Machine-learning estimates for materials that may not exist (not first-principles results)

ML-r2SCAN+rVV10 run on Sc(0001) on an YF₃(111) (β-YF3 structure) substrate (remark: this method failed a lab check) finished: separation work = 1.27 J/m2
ML-r2SCAN+rVV10 run on monolayer PtTe2 on ZrSiSe finished: unrelaxed interfacial cleavage energy = 0.32 J/m2
ML-HSE06 run on CsBiMgSe₃ [Cmcm, no. 63], (001) face, from the bulk band edges finished: IP = 5.17 eV
ML-HSE06 with spin–orbit coupling run on GaSb/AlSb₀.₇₅As₀.₂₅ interface, strained to InAs (001) (remark: this method failed a lab check) finished: valence-band edge of the first layer above that of the second layer = 0.57 eV
ML-r2SCAN run on AuY electrode on a-HfO₂, interfacial oxygen 2 nm⁻² (remark: a learned potential made the glass) finished: work of separation with slabs frozen at the interface geometry = 3.48 J/m2
ML-r2SCAN run on Tl in the Ni matrix (T = 800 K) finished: Gibbs free energy of grain boundary segregation = -0.96 eV
ML-r2SCAN run on Ca₃P₂ [R3̄c, no. 167], (011̄2) face finished: IP = 3.97 eV
an ML model of a learned potential run on melt-quenched amorphous Ga₁₄Se₇₂S₁₄ finished: mass density = 3.98 g/cc
ML-r2SCAN+rVV10 with HSE06 band edges run on orthorhombic Ca₂SnO₄(010)/trigonal Ag₂BaS₂(101̄1) finished: valence-band edge of the film above that of the substrate = -1.69 eV
ML-r2SCAN+rVV10 run on Be₃Al₂C₃ [R3m, no. 160] finished: compression modulus = 185 GPa
ML-r2SCAN run on Zr4NiRhF9 [P1], neutral Ni vacancy, Ni-rich finished: formation energy E_f = 1.22 eV
ML-r2SCAN run on Y₃Sc₆Ti₃Cr₂Sb₄ [P3m1, no. 156] finished: estimated bandgap = 0.00 eV